This document contains no calculations or measurements, only machine-learned estimates of what each named method would give. Some random noise has been added.

The interface segregation energy that estimated r²SCAN assigns to one Fe atom in an interstitial position placed at the Tl (hcp)-on-Ge (111) interface (remark: an idealized interface) is about -1.2 eV.
The interface segregation energy (referenced to the dopant inside the semiconductor, negative if the best interface site attracts it) obtained with estimated r²SCAN for one Ta atom in an interstitial position where BaGe6 (relaxed from COD 4341768) meets Si (110) (remark: an idealized interface) is -0.93 eV.
The entry for a substitutional B atom at the interface of Si (110) with an overlayer of Ru (remark: an idealized interface) records the estimated r²SCAN segregation energy (best interface site versus semiconductor bulk, negative values favour pile-up) as about -1.21 eV.
Based on estimated r²SCAN, the interfacial dopant segregation energy for the Sb-on-Si substitution at the plane of contact between Al and SiGe (100) (remark: an idealized interface) is estimated at -0.7 eV.
For a system consisting of Zr at an interstitial site in the interfacial region of LaCu2/Ge (110) (remark: an idealized interface), the estimated r²SCAN interfacial segregation energy (energy at the preferred interface site, taking the semiconductor interior as zero) is -2.2 eV.
Estimated r²SCAN segregation energy (minimum dopant energy over interface sites minus its energy within the semiconductor) for an extra B atom between lattice sites at the interface between Ir2Si and Si (111) (remark: an idealized interface): -3.50 eV.
For Sb on the Si sublattice located at the Si (110)/Y boundary (remark: an idealized interface), estimated r²SCAN gives the interfacial dopant segregation energy as about -1.33 eV.
In the case of the O interstitial sitting between the a-Hf0.6Mg0.4O1.6 film and the Si (100) surface (remark: an idealized interface; a learned potential made the glass), the best-site segregation energy from estimated r²SCAN is -1.3 eV.
Our estimated r²SCAN estimate of the segregation energy (negative when the best interface site is more stable than a site inside the semiconductor) for the Ta/Ge (100) interface with an extra H atom between lattice sites (remark: an idealized interface) is about -1.6 eV.
Estimated r²SCAN puts the segregation energy (dopant energy at the best interface site minus that inside the semiconductor) for the Ag interstitial at the junction of VH2 (relaxed from COD 1538936) and Si (100) (remark: an idealized interface) at -2.00 eV.
The estimated r²SCAN number for the bulk-to-interface transfer energy (dopant energy at the best interface site minus that in the semiconductor) of an extra C atom between lattice sites at the SiGe (100) face beneath a layer of Cr (remark: an idealized interface) is -3.0 eV.
Method: estimated r²SCAN; property: energy of segregation (dopant at the optimal interface site minus dopant in the semiconductor); structure: a single Au interstitial at the interface between PdSn3 and Si (100) (remark: an idealized interface); value: -3.0 eV.
Modelling the Mo interstitial placed at the NbB (relaxed from COD 1511254)-on-Si (100) interface (remark: an idealized interface) with estimated r²SCAN, one finds that the segregation energy per atom (most stable interface position minus a position inside the semiconductor) is -2.9 eV.
Within estimated r²SCAN, the interface segregation energy for an interface between a-Hf0.5Zr0.5O1.45N0.36 and Si (100) containing an interstitial H atom (remark: an idealized interface; a learned potential made the glass) comes to -1.2 eV.
In the estimated r²SCAN description of Co at an interstitial site in the interfacial region of TaB/Si (110) (remark: an idealized interface), the segregation energy (best interface site versus semiconductor bulk, negative values favour pile-up) is about -2.0 eV.
Estimated r²SCAN dopant segregation energy (best interface site relative to the semiconductor interior, negative if the interface is preferred) for Pb on Si (111) with Au at an interstitial site at the interface (remark: an idealized interface): -2.5 eV.
For the Mg_Si substitutional defect at the interface of SiGe (100) with an overlayer of a-Hf0.9Si0.1O1.45N0.36 (remark: an idealized interface; a learned potential made the glass), the bulk-to-interface segregation energy at the estimated r²SCAN level of theory is -0.14 eV.
System: the Cl_i defect in the interfacial region of a-TiZrO4/Ge (100) (remark: an idealized interface; a learned potential made the glass); functional: estimated r²SCAN; dopant segregation energy (best interface site relative to the semiconductor interior, negative if the interface is preferred): about -2.2 eV.
